| formula | space group | functional | interband contribution to ε2 at 5 eV |
|---|---|---|---|
| Sr2Y2Pd3Au3S4 | R-3m | ML-DFT-r2SCAN | 5.64 |
| Y2IrZn3 intermetallic | P63/mmc | ML-DFT-r2SCAN | 7.05 |
| NdCoAl | P-62m | ML-DFT-r2SCAN | 7.14 |
| Ni6PdCu5 | Immm | ML-DFT-r2SCAN | 5.73 |
| ScTa6Zn intermetallic | P4/n | ML-DFT-r2SCAN | 11.6 |
| Sc2Cu2Bi intermetallic | P4/mbm | ML-DFT-r2SCAN | 8.08 |
| CuAl4 | I41/a | ML-DFT-r2SCAN | 3.11 |
| Mo3Fe5 intermetallic | Cmmm | ML-DFT-r2SCAN | 11.0 |